Estimates, from a fitted model

For each compound: ML-estimated Debye temperature [K]; ML-estimated thermal conductivity [W/(cm K)]; ML-estimated bulk modulus B [GPa]; ML-estimated T_m [K]; ML-estimated volume per atom [Å³]
Eu-Ir-Sn compound EuIr2Sn2, 188 0.149 105 1714 21.1
NiFe0.9405Ga0.0095Se (nickel iron gallium selenide), 258 0.050 78 1179 14.74
Al0.43Ga0.57N (aluminum gallium nitride), 720 0.374 204 2298 11.00
Ba8Er6TiMo2Au6, 134 0.0067 34.1 1040 31.8
Fe0.3Zn0.7O (iron zinc oxide), 439 0.052 150 1702 11.14
Te0.97Sb0.03O2, 243 0.0211 47.9 981 14.91
DyAs2Te, 254 0.0217 71 1547 24.0
K2PCu (C2221), 227 0.0170 23.9 976 26.4